Values estimated by a neural network for real and hypothetical materials (not calculations).

[ML-r²SCAN+rVV10] cubic Ag(111)/tetragonal Nb5Se4(110) stack (remark: this method failed a lab check): work of separation = 1.21 J m-2
[ML-r²SCAN+rVV10] cubic Fe3Si(111)/cubic GeTe(111) stack (remark: this method failed a lab check): work of separation = 2.80 J m-2
[ML-r²SCAN+rVV10] cubic FeCo(110)/orthorhombic InGaN2(100) [wurtzite (11-20)] stack (remark: this method failed a lab check): work of separation = 2.58 J m-2
[ML-r²SCAN+rVV10] Im-3m Ta(110) on P63/mmc BaNiO3(10-10) (remark: this method failed a lab check): work of separation = 4.29 J m-2